ML-r2SCAN with hybrid band edges gives molybdenum disulfide monolayer covered by a-Ho0.7Hf0.3ON0.43 (remark: a learned potential made the glass; this method failed a lab check; 4f levels left out) a ΔEc (Ho0.7Hf0.3O1N0.43 relative to MoS2) of 2.7 eV.
ML-r2SCAN with hybrid band edges predicts that gallium arsenide covered by a-GaScO3 (remark: a learned potential made the glass; this method failed a lab check) has a ΔEc (GaScO3 relative to GaAs) of 1.1 eV.
ML-r2SCAN with hybrid band edges gives 4H-SiC covered by a-Mg0.8Sr0.2O (remark: a learned potential made the glass; this method failed a lab check) a ΔEc (Mg0.8Sr0.2O1 relative to 4H-SiC) of -0.2 eV.
ML-r2SCAN with hybrid band edges gives Ga2AsSb covered by a-Si0.8Ta0.2O1.28N0.55 (remark: a learned potential made the glass; this method failed a lab check) a ΔEc (Si0.8Ta0.2O1.28N0.55 relative to Ga2AsSb) of 2.5 eV.